Ca11Sb10 (P4/mmm)
functional: ML-r2SCAN+rVV10
absorption of a small sphere in water (400 to 700 nm): 12.6 μm²/μm³

Hf3Zr16ScCoNi3 (P4/mmm)
functional: ML-r²SCAN
absorption of a small sphere in water (400 to 700 nm): 14.5 μm²/μm³

Sn3IrO (Cmcm)
functional: ML-r²SCAN
absorption of a small sphere in water (400 to 700 nm): 12.8 μm²/μm³

LaIrZnBe (R3m)
functional: ML-r²SCAN
absorption of a small sphere in water (400 to 700 nm): 17.3 μm²/μm³

Ca4Zn3InNi4Au3 (P-4m2)
functional: ML-r²SCAN
absorption of a small sphere in water (400 to 700 nm): 22.9 μm²/μm³

Y16Ge6Te2S3 (Immm)
functional: ML-r²SCAN
absorption of a small sphere in water (400 to 700 nm): 16.8 μm²/μm³

CoPdSe4 (P2/m)
functional: ML-r2SCAN+rVV10
absorption of a small sphere in water (400 to 700 nm): 15.2 μm²/μm³

Ta4Al6V18Si3Mo3 (Amm2)
functional: ML-r²SCAN
absorption of a small sphere in water (400 to 700 nm): 11.2 μm²/μm³

Zr6Al2B (P-62m)
functional: ML-r²SCAN
absorption of a small sphere in water (400 to 700 nm): 15.6 μm²/μm³

HfMnPd14 (R32)
functional: ML-r²SCAN
absorption of a small sphere in water (400 to 700 nm): 15.2 μm²/μm³

Ba3Ag2Ga4 (C2/m)
functional: ML-r²SCAN
absorption of a small sphere in water (400 to 700 nm): 26.2 μm²/μm³

La3AgIn2 (P4/mmm)
functional: ML-r²SCAN
absorption of a small sphere in water (400 to 700 nm): 19.9 μm²/μm³